Approximate values from a learned model for possibly hypothetical materials (not simulated directly):

Calculations on Sc₃GeSe₂ [Immm] with ML-r2SCAN yield an average sound speed v_avg of 3.77 km/s.
Calculations on CaGaMg₂ [P4/mmm] with ML-r2SCAN yield an average sound speed v_avg of 3.40 km/s.
With ML-r2SCAN, we obtain for Zr₃CoGa [C2/m] an average sound speed v_avg of 2.81 km/s.
With ML-r2SCAN+rVV10, we obtain for Sm4Fe2O [I4/mmm] an average sound speed v_avg of 2.22 km/s.
Calculations on PrSm7Tl4O18 [Pbcn] with ML-r2SCAN yield an average sound speed v_avg of 2.71 km/s.
With ML-r2SCAN, we obtain for BaGe₅O₈ [C2/m] an average sound speed v_avg of 3.01 km/s.
Calculations on C₂₀H₂₆O₁₆Cr₂ [P1̄] with ML-r2SCAN+rVV10 yield an average sound speed v_avg of 2.69 km/s.
Calculations on ordered Zr₂Sn₀.₅Ge₀.₅ [P4/mcc] with ML-r2SCAN yield an average sound speed v_avg of 3.63 km/s.
With ML-r2SCAN, we obtain for Sr₂Sc₂O [P4/mmm] an average sound speed v_avg of 2.92 km/s.
Calculations on NbCr₁₂C₉N₅ [Imm2] with ML-r2SCAN yield an average sound speed v_avg of 6.40 km/s.
With ML-r2SCAN+rVV10, we obtain for C₂H₁₈N₈Y₈P₂ [P1̄] an average sound speed v_avg of 3.13 km/s.
With ML-r2SCAN, we obtain for Nb₆PbTe [Cmcm] an average sound speed v_avg of 2.50 km/s.
With ML-r2SCAN+rVV10, we obtain for Li₄Sn₃S₈ [R3̄m] an average sound speed v_avg of 3.04 km/s.
Calculations on Rh₇InSi₂ [I4/mmm] with ML-r2SCAN yield an average sound speed v_avg of 3.18 km/s.
With ML-r2SCAN, we obtain for Cs2H4Te2O7 [P-1] an average sound speed v_avg of 1.62 km/s.
With ML-r2SCAN, we obtain for Sr3Ni2Ge4 [C2/m] an average sound speed v_avg of 2.89 km/s.